Neither calculated nor measured, every value below is a machine-learned model's estimate of what the named method would find. Some random noise has been added.

The ML-predicted HSE06 number for the interstitial binding energy (relative to the existing neutral cluster and a distant neutral interstitial, positive if bound) of the SV complex in germanium with an extra H atom between lattice sites attached is 1.9 eV.
Evaluating the association energy (energy released on pairing, with all species neutral) for the C_i defect and the H interstitial side by side in SiGe (F-43m) with ML-predicted HSE06 gives 2.5 eV.
Applied to a complex of one P atom in place of a host Ge atom and Nb at an interstitial site at nearest-neighbour separation in germanium, ML-predicted HSE06 gives the pair binding energy (energy of the isolated neutral defects minus that of the neutral pair) as 1.0 eV.
The predicted neutral-interstitial binding energy for the complex formed when vanadium at an interstitial site joins a monovacancy with three In substituted in its first shell in germanium, using ML-predicted HSE06, is 2.0 eV.
Note on one Al atom in an interstitial position with interstitial Zn as its nearest neighbour in Si: binding energy (energy released when two neutral defects form a neutral pair) with ML-predicted HSE06 is 0.4 eV.
We report the ML-predicted HSE06 pair stabilization energy (energy saved by combining two neutral defects into a neutral complex) for the first-neighbour pair formed by an interstitial C atom and substitutional Pt on the Ge site in SiGe (F-43m) as about 1.1 eV.
With ML-predicted HSE06, the binding energy for the Nb interstitial next to Re substituting for Ge in Ge (Fd-3m) (remark: all defects neutral) is 2.26 eV.
The value we adopt for the ML-predicted HSE06 binding energy (separated minus paired, all defects neutral) of the 1NN complex of an extra Zn atom between lattice sites with a substitutional Ag atom in germanium is 1.90 eV.
The table lists the ML-predicted HSE06 complex binding energy (sum of the two neutral formation energies minus that of the neutral pair) for C substituting for Ge as a nearest neighbour of the In_Si substitutional defect in SiGe (F-43m) as 0.60 eV.
Note that the ML-predicted HSE06 binding energy (energy released when two neutral defects form a neutral pair) for the 1NN complex of the Ni interstitial with the Nb-on-Ge substitution in Ge is 1.9 eV.
Property: overall cluster binding energy (all species neutral, positive when more stable than the fully separated parts); system: the Al2SeV cluster in Si; ML-predicted HSE06 value: about 4.87 eV.
System: the Cu_Si substitutional defect and Y at a site normally held by Si on neighbouring sites in silicon; functional: ML-predicted HSE06; complex binding energy (sum of the two neutral formation energies minus that of the neutral pair): about 2.5 eV.
